| formula | space group | system | theory | result |
|---|---|---|---|---|
| Sr$_{3}$Se$_{2}$S | Immm, No. 71 | at 300 K | ML-r²SCAN+rVV10 | lattice thermal conductivity without isotope scattering 9.2 W m-1 K-1 |
| Pt$_{2}$La | Fd$\bar{3}$m, No. 227 | - | ML-r2SCAN meta-GGA | electron-phonon resistivity at 300 K 30.2 micro-ohm cm |